ML estimates (not simulated directly).

monoclinic tungsten trioxide-structured WO3(−101)/Sr(001) interface / ML-r2SCAN+rVV10 (remark: this method failed a lab check) / work of interfacial separation per unit area: 2.72 J/m²
SiO2(101) (α-cristobalite type)/Ti(0001) interface / ML-r2SCAN+rVV10 (remark: this method failed a lab check) / work of interfacial separation per unit area: 0.83 J/m²